formula, space group, functional, estimated energy band gap [eV]
Ir18FeNb2MnTa2, P-1, ML-DFT-HSE06, 0.00
MoSc3, Pnma, ML-DFT-HSE06, 0.00
Rb2PaP2O8, P-3, ML-DFT-HSE06, 3.33
MgCd4HgTe6, Ima2, ML-DD-r2SCANH with spin-orbit coupling, 1.57
VBaRbS4, Pnma, ML-HSEsol, 2.39
Al8Mn8Ag16Se31Te, P1, ML-HSEsol, 0.00
Pt13H14O7, Pba2, ML-DFT-HSE06, 0.00
Ti4MgO4N6H10Cl2, P21/c, ML-HSE06+D3, 3.28
RbGdZnCl6, P21/m, ML-DFT-HSE06, 5.75
La4PdTe3, Cmmm, ML-DFT-HSE06, 0.00
AuY3C2, P63/mmc, ML-DFT-HSE06, 0.00
Cu2Mn9F25, P-4, ML-DFT-HSE06, 1.45
Cu2H17C18N5O14, R32, ML-DFT-HSE06, 3.27
InBaTeO6, P312, ML-DFT-HSE06, 0.00
La4Cs3P3Se3O13, P21, ML-DFT-HSE06, 3.89
Y4Be6S3N6, P63/mmc, ML-DFT-HSE06, 2.28
PbCu2SiS4, P-1, ML-DFT-HSE06, 2.19
CaSn4Pb3Se2S6, Pmn21, ML-DFT-HSE06, 0.71
BiSrK6, P4/nmm, ML-DFT-HSE06, 0.00
Rb2Pu3O8(SO3)2, P-31c, ML-DFT-HSE06, 2.54
Sb3PS3, P21/m, ML-DFT-HSE06, 0.25
K2GeTeO6, Imma, ML-DFT-HSE06, 2.21
AlIrTi, P63/mmc, ML-DFT-HSE06, 0.00
Mg3As4O9, Cmm2, ML-DFT-HSE06, 4.45
CuBaSbTe3, P1, ML-DFT-HSE06, 1.02
Sc6PtSe5, P-42m, ML-DFT-HSE06, 0.00
V2Ga2SbWO13, P-1, ML-G0W0 with spin-orbit coupling, 2.05
AlBa3Sb3, Cmce, ML-G0W0 with spin-orbit coupling, 1.09
FrCsSnF8, R-3m, ML-DFT-HSE06, 5.43
CoFeNaH6, F-43m, ML-DFT-HSE06, 2.43
Mg3Sb3Pd2F25, Pca21, ML-DFT-HSE06, 3.82
InMgCa6O2, P63/mmc, ML-DFT-HSE06, 0.00